Calculated results with some random noise added

Calculations on S on O's site next to interstitial H in monoclinic HfO2 with approximate HSE06 (remark: S_O–H_i(+5) may not be converged; a level of S_O–H_i may be missing) yield a +5/+3 thermodynamic level below the CBM of 4.15 eV.